A fitted model's guesses (not simulated directly).

| formula | space group | method | surface energy [J/m2] |
|---|---|---|---|
| O₃Zr₄(02-27) surface | #166 | ML-r2SCAN | 1.59 |
| AgPd₅Te₈(100) surface | #216 | ML-PBEsol | 0.43 |
| Li₈Cu₄Sn₃S₁₂(-111) surface | #2 | ML-r2SCAN | 0.40 |
| LaCeTiO₅(11-1) surface | #11 | ML-r2SCAN | 0.78 |